A fitted model's guesses for known or invented materials:

Ca2GaTaO6 (I4/m), Ga vacancy, in the growth that favours it most
functional: ML-r2SCAN with HSE06 band edges
remark: further charges may be stable
formation energy with Fermi level in mid gap: 0.95 eV

BaTi<sub>0.75</sub>Zr<sub>0.25</sub>O<sub>3</sub>/SrTi<sub>0.5</sub>Sn<sub>0.5</sub>O<sub>3</sub> heterostructure, pseudomorphic on K<sub>0.5</sub>Na<sub>0.5</sub>TaO<sub>3</sub>(001)
functional: an ML model of a dielectric-dependent hybrid + spin-orbit coupling
remark: this method failed a lab check
hole barrier from the first layer into the second: 0.38 eV